# Surrogate-model predictions for possibly hypothetical materials

[ML-r2SCAN+rVV10] Fe₃Si(110) [Fm3̄m] covered by TiN(100) [Fm3̄m]: minimum interfacial distance = 2.0 Å
[ML-r²SCAN] Bi₂W₂SO₁₂ (space group P3̄m1, #164), at a temperature of 300 K: thermal-conductivity-weighted median phonon lifetime = 2.4 ps